1. monoclinic MgSi8C8 (#12), substitutional arsenic on the carbon site: ML-HSE06 (remark: further charges may be stable) charge-state transition level (1+/0) referenced to the VBM 2.3 eV
2. monoclinic CuAsO4 (#12), substitutional molybdenum on the arsenic site: ML-HSE06 (remark: further charges may be stable) charge-state transition level (1+/0) referenced to the VBM 1.1 eV
3. HgCd2S3 (Cc), Tm on Cd's site: ML-r2SCAN+rVV10 with HSE06 band edges (remark: further charges may be stable; 4f levels left out) charge-state transition level (1+/0) referenced to the VBM 1.5 eV
4. CuIn3P2Te2 (P-4m2), Mg on Cu's site: ML-HSE06 (remark: further charges may be stable) charge-state transition level (1+/0) referenced to the VBM 0.8 eV
5. La2Be4Zn2PtO11 (P-1), Br on O's site: ML-r2SCAN with HSE06 band edges (remark: further charges may be stable) charge-state transition level (1+/0) referenced to the VBM 2.5 eV
6. monoclinic Sr2CuWO6 (strontium copper tungstate) (#12), substitutional manganese on the tungsten site: ML-HSE06 (remark: further charges may be stable) charge-state transition level (1+/0) referenced to the VBM 0.2 eV
7. monoclinic Ba18AlSb3As6P4 (#12), arsenic interstitial: ML-r2SCAN+rVV10 with HSE06 band edges (remark: further charges may be stable) charge-state transition level (1+/0) referenced to the VBM 0.5 eV
8. monoclinic sodium lanthanum indium selenide NaLa3In2Se8 (#8), sodium antisite on the indium site: ML-r2SCAN+rVV10 with HSE06 band edges (remark: further charges may be stable) charge-state transition level (1+/0) referenced to the VBM 0.4 eV
9. KVTeO6 (P-31c), V vacancy: ML-r2SCAN with HSE06 band edges (remark: further charges may be stable) charge-state transition level (1+/0) referenced to the VBM 1.6 eV
10. cubic zinc beryllium selenide Zn3BeSe4 (#215), substitutional copper on the beryllium site: ML-DD-RSH-CAM (remark: further charges may be stable) charge-state transition level (1+/0) referenced to the VBM 0.3 eV
11. triclinic C16H16O5V (#2), substitutional chlorine on the oxygen site: ML-HSE06 (remark: further charges may be stable) charge-state transition level (1+/0) referenced to the VBM 1.1 eV
12. Si2Te3S (Cm), Hf on Si's site: ML-HSE06 (remark: further charges may be stable) charge-state transition level (1+/0) referenced to the VBM 0.0 eV
13. cubic Li2O (lithia) (#224), interstitial nickel: ML-r2SCAN with HSE06 band edges (remark: further charges may be stable) charge-state transition level (1+/0) referenced to the VBM 4.0 eV
14. monoclinic LuP2O2N3 (#14), lutetium interstitial: ML-HSE06 (remark: further charges may be stable) charge-state transition level (1+/0) referenced to the VBM 4.0 eV
15. tetragonal ordered Mg0.5Zn0.5S (#115), substitutional aluminum on the magnesium site: ML-r2SCAN+rVV10 with HSE06 band edges (remark: further charges may be stable) charge-state transition level (1+/0) referenced to the VBM 3.8 eV
16. tetragonal Zn2GeS4 (#82), sulfur antisite on the zinc site: ML-DD-RSH-CAM (remark: further charges may be stable) charge-state transition level (1+/0) referenced to the VBM 1.1 eV